Surrogate-model predictions

Formula	Case	Theory	Migration barrier [eV]
polar orthorhombic hafnium dioxide	interstitial Cr diffusion, q = +2	ML-predicted r²SCAN	2.63